Machine-learning estimates, not calculations

According to estimated r²SCAN+rVV10, tetragonal copper aluminum diselenide (110) on a monoclinic bismuth dioxide (001) substrate has a work of separation of 1.27 J/m^2.
At the estimated r²SCAN+rVV10 level, the lead(001)/titanium nitride (001) interface (remark: this method has passed no lab check, and failed one on pairs that react) shows a work of separation of 0.8 J/m^2.
According to estimated r²SCAN+rVV10, Fm-3m Ag(111) on R-3 SbI3(01-12) (remark: this method failed a lab check: work of separation) has a work of separation of 0.7 J/m^2.
At the estimated r²SCAN+rVV10 level, tetragonal Mn3Ga(001) on a double perovskite tricalcium tungstate (010) substrate (remark: this method failed a lab check: work of separation) shows a work of separation of 1.65 J/m^2.